Surrogate-model predictions

Within ML-r²SCAN+rVV10, P42/mnm TaO2(100) on I41/a CaZnF4(112) (remark: this method failed a lab check: work of separation) is found to have a separation work of 1.42 J m⁻². the B2 SmRh(110)/rhombohedral CdCl2(0001) interface was studied in ML-r²SCAN+rVV10 (remark: this method failed a lab check: work of separation), where its separation work equals 0.91 J m⁻². the cubic TiC(100)/cubic GeTe(111) interface was studied in ML-r²SCAN+rVV10 (remark: this method failed a lab check: work of separation), where its separation work equals 0.85 J m⁻². Fm-3m Cu(110) on P-3m1 La2O3(01-11) was studied in ML-r²SCAN+rVV10 (remark: this method failed a lab check: work of separation), where its separation work equals 1.04 J m⁻². the tetragonal Ni3P(101)/rhombohedral Bi4Se3(0001) interface was studied in ML-r²SCAN+rVV10, where its separation work equals 1.21 J m⁻². the hexagonal Sm(0001)/rhombohedral Bi2Te3(0001) interface was studied in ML-r²SCAN+rVV10 (remark: this method failed a lab check: work of separation), where its separation work equals 1.63 J m⁻². Within ML-r²SCAN+rVV10, the cubic Ir(100)/B2 YbIn(100) interface is found to have a separation work of 4.11 J m⁻². Within ML-r²SCAN+rVV10, the orthorhombic LaRh(001)/cubic InP(100) interface (remark: this method failed a lab check: work of separation) is found to have a separation work of 2.88 J m⁻². Within ML-r²SCAN+rVV10, the tetragonal SnO2(110)/cubic RuSi(100) interface is found to have a separation work of 1.91 J m⁻². the cubic LaB6(111)/loellingite FeAs2(010) interface was studied in ML-r²SCAN+rVV10 (remark: this method failed a lab check: work of separation), where its separation work equals 1.48 J m⁻². Within ML-r²SCAN+rVV10, Fm-3m HfO2(111) on R-3m Bi2Te2Se(0001) is found to have a separation work of 0.35 J m⁻². Within ML-r²SCAN+rVV10, the monoclinic CuAl(10-1)/rhombohedral Ni3S2(10-11) interface is found to have a separation work of 1.9 J m⁻². Within ML-r²SCAN+rVV10, the tetragonal PdHg(101)/face-centered cubic Pd(110) interface is found to have a separation work of 2.7 J m⁻². Within ML-r²SCAN+rVV10, Fe(110) on rutile-structured RuO2(101) (remark: this method has passed no lab check, and failed one on pairs that react) is found to have an ideal work of separation (W_sep) of 3.77 J m⁻². Within ML-r²SCAN+rVV10, P63/mmc Dy(10-11) on P-3m1 SrZn2As2(0001) (remark: this method failed a lab check: work of separation) is found to have a separation work of 2.11 J m⁻². Within ML-r²SCAN+rVV10, the tetragonal TaTe4(100)/hexagonal NbB2(10-11) interface is found to have a separation work of 0.85 J m⁻². the cubic ZnTe(100)/cubic CuI(110) interface was studied in ML-r²SCAN+rVV10, where its separation work equals 0.2 J m⁻². Within ML-r²SCAN+rVV10, the tetragonal Cu2ZnSnSe4(100)/tetragonal AgGaS2(101) interface is found to have a separation work of 0.88 J m⁻². the AlB2-type YbSi2(11-20)/cubic Mo3Ge(100) interface was studied in ML-r²SCAN+rVV10, where its separation work equals 2.96 J m⁻². the tetragonal FePt(001)/L12 NbRh3(100) interface was studied in ML-r²SCAN+rVV10, where its separation work equals 6.27 J m⁻². Fm-3m Ir(111) on R-3m YOF(0001) was studied in ML-r²SCAN+rVV10 (remark: this method failed a lab check: work of separation), where its separation work equals 0.5 J m⁻². the rhombohedral ZnCO3(10-14)/tetragonal Bi2O2Te(112) interface was studied in ML-r²SCAN+rVV10, where its separation work equals 0.45 J m⁻². the cubic NiMnSb(100)/cubic KCl(100) interface was studied in ML-r²SCAN+rVV10 (remark: this method failed a lab check: work of separation), where its separation work equals 0.46 J m⁻². Within ML-r²SCAN+rVV10, P63/mmc V2AlC(10-10) on Pm-3m SrMg(110) is found to have a separation work of 1.48 J m⁻². the body-centered cubic W(110)/hexagonal Hf5Si3(10-10) interface was studied in ML-r²SCAN+rVV10, where its separation work equals 5.57 J m⁻². Pm-3m PrMg(111) on Pm-3m TbMg(111) was studied in ML-r²SCAN+rVV10, where its separation work equals 2.46 J m⁻². Within ML-r²SCAN+rVV10, the B2 PrCd(111)/orthorhombic Si2N2O(110) interface (remark: this method failed a lab check: work of separation) is found to have a separation work of 2.43 J m⁻². Within ML-r²SCAN+rVV10, P4/mmm FePd(101) on P63/mmc BN(0001) (remark: this method failed a lab check: work of separation) is found to have a separation work of 0.4 J m⁻². Ca(001) on MnP-structured IrSi(011) was studied in ML-r²SCAN+rVV10 (remark: this method has passed no lab check, and failed one on pairs that react), where its ideal work of separation (W_sep) equals 2.56 J m⁻². Within ML-r²SCAN+rVV10, the rutile-type RuO2(100)/cubic perovskite KMgH3(110) interface (remark: this method failed a lab check: work of separation) is found to have a separation work of 2.22 J m⁻². Within ML-r²SCAN+rVV10, Pm-3m TmAu(111) on Fddd SrN6(113) (remark: this method failed a lab check: work of separation) is found to have a separation work of 1.29 J m⁻². Within ML-r²SCAN+rVV10, the body-centered cubic W(100)/orthorhombic MoGe2(001) interface is found to have a separation work of 5.13 J m⁻².